Surrogate-model predictions

When Ta at a site normally held by Hf adjacent to the Co_i defect in polar orthorhombic HfO2 is calculated with ML-estimated HSE06 (remark: shallow levels aren't counted), the transition level above valence band (-5/-6) is 5.93 eV.